Estimates, from a fitted model

For each compound: ML-estimated θ_D [K]; ML-estimated atomic volume [Å³ per atom]; ML-estimated bulk modulus B [GPa]
Ga12MnDy4 = 315 18.52 85
EuMg0.24Al1.76 (space group Pnma) = 299 23.7 53
Cd2Ge = 231 22.7 59
Co2Ba = 169 20.5 55
RuSN (space group P21/c) = 598 11.96 226
LaAl4Co0.96Mn0.04 = 422 18.27 90
Ag2BaSiSe4 (space group I222) = 176 25.9 41.0
YCuZr4 = 235 22.8 80
AgNaS = 255 20.1 44.8
Fe0.9Ni0.1 = 421 11.92 146
As7Co12Zn2 (space group P-6) = 363 12.85 155
PSe1.92Te0.08 = 153 27.2 15.2
PRuSc = 440 14.91 181
Pb0.95Ba0.05O (space group Fm-3m) = 165 19.84 29.0
Sn2AgP2 = 239 22.3 61
AlRb2As2 = 170 32.2 21.2
Sm0.25Y0.75 = 200 32.8 39.6
In3PtBa = 198 25.9 61
GaNb2Se4 = 243 21.8 73
CdMn5B2 = 481 11.42 145
Mg2C = 795 13.51 98
V2K3TeSe11 = 165 27.9 18.8
MgCa2Sb2 = 263 29.7 38.1
Pd2TlYb = 172 18.97 99